Estimated by a model fitted to DFT

ML-HSE run on 4H-SiC, Au_C–H_i complex (remark: shallow levels aren't counted) finished: E(0/-) - E_VBM = 1.99 eV
surrogate HSE run on theta-Al2O3, As_O–Na_i complex (remark: shallow levels aren't counted) finished: E(3+/2+) - E_VBM = 0.75 eV
ML-estimated HSE run on monoclinic ZrO2, Ge_Zr–Si_Zr complex (remark: shallow levels aren't counted) finished: E(2-/3-) - E_VBM = 5.18 eV
surrogate HSE run on wurtzite GaN in P63mc, #186, F_N–N_i complex (remark: shallow levels aren't counted) finished: E(+/-) - E_VBM = 3.08 eV